At the ML-r²SCAN+rVV10 with HSE06 band edges level, Cl on S's site in NaZrS3 (space group P21/c) (remark: further charges may be stable) shows an acceptor ionization energy (0/-) of 1.82 eV.